Estimates, from a fitted model

# ML-estimated Debye temperature [K]; ML-estimated highest optical phonon frequency [cm⁻¹]; ML-estimated volume per atom [Å³ per atom]
SrAl₀.₈₄Ga₀.₁₆Ge: 272 367 25.2
TaSiN: 557 614 11.96
Cl₂PdSr: 212 251 24.2
MgSbIr: 262 263 19.73
BaHfNb: 147 194 30.5
Hf₀.₂₄N₀.₇₆: 432 1518 10.81
TmCoSi5: 508 434 15.67
Ag7Nb3: 276 213 16.99
Dy₆MnCd₃Ge₇: 267 248 21.2
Ba0.9Sr0.1Pb3: 130 126 33.0
LuKAs₂: 214 246 26.6
YCu₂S₂Bi₂O₄: 259 560 15.89
CrSiS₃: 337 636 19.18
SrAl8C4: 670 690 13.45
Nd₃Cr₄Bi₄ [No. 71]: 200 216 24.3
ScNiPO: 449 557 12.60
Mn3Si0.4P0.6: 456 442 12.12
Hf₂ZrCr₄As₄: 372 291 15.95
Na₄Au₆S₅: 146 351 21.9
O4Pt3Rb: 266 644 15.03
CaCo₃Ir₄O₁₂: 409 700 10.43
FAl₂Zn: 418 393 14.95
KTiCuCl₇: 183 423 25.4
IrCuSi [P6/mmm]: 304 423 13.09
Yb2Ga10Ir3 [P4/mbm]: 259 256 16.92
Si₂Sb: 323 450 23.3
Au5ZnTa: 184 179 16.55
LiSn₄Rh₀.₈Zn₀.₂: 246 272 21.1
Pb₁.₅₃Bi₀.₄₇Cd: 102 100 28.6
Co₂Si₃Mo₃ [No. 140]: 547 481 12.99
CePt₂: 223 208 19.33
MgCu2Bi2S2O4: 271 566 15.24